At the ML-r²SCAN with HSE06 band edges level, Ba on W's site in BaWO4 in I41/a (in the growth that favours it most) (remark: further charges may be stable) shows a defect formation energy E^f for a mid-gap Fermi level of 3.9 eV.